These calculated values have been blurred a little, so none is exact.

The approximate r²SCAN number for the work of separation with slabs frozen at the interface geometry of La on amorphous ZrO2 (remark: a learned potential made the glass) is about 3.99 J/m².
Q: What is the approximate r²SCAN work of separation with slabs frozen at the interface geometry for a crystalline TaZr gate electrode on amorphous ZrO₂, with 2 O/nm² at the interface (remark: a learned potential made the glass)? A: 3.5 J/m².
Result for Co3Nb on amorphous Al2O3 (remark: a learned potential made the glass), approximate r²SCAN level, work of separation with slabs frozen at the interface geometry: about 1.55 J/m².
If approximate r²SCAN is used for a Mo₃Zn gate electrode on amorphous ZrO₂ (remark: a learned potential made the glass), the resulting work of separation with slabs frozen at the interface geometry is about 2.2 J/m².
The unrelaxed interfacial cleavage energy that approximate r²SCAN+rVV10 assigns to monolayer WS2 on TiN(100) is 0.87 J/m².
If approximate r²SCAN+rVV10 is used for monolayer PtTe2 on Ag(110), the resulting unrelaxed interfacial cleavage energy is 0.66 J/m².
Here the work of separation with slabs frozen at the interface geometry for a Bi₃Fe gate electrode on amorphous SiO₂ (remark: a learned potential made the glass) is given by approximate r²SCAN as 0.16 J/m².
Next is a Ga gate electrode on amorphous HfO₂ (remark: a learned potential made the glass), where approximate r²SCAN puts the work of separation with slabs frozen at the interface geometry at about 0.84 J/m².
For a system consisting of a crystalline Ru₃Ir gate electrode on amorphous HfO₂, with 2 O/nm² at the interface (remark: a learned potential made the glass), the approximate r²SCAN work of separation with slabs frozen at the interface geometry is 2.1 J/m².
With exchange and correlation described by approximate r²SCAN+rVV10, the unrelaxed interfacial cleavage energy for ML PbI₂ supported on graphite is about 0.04 J/m².
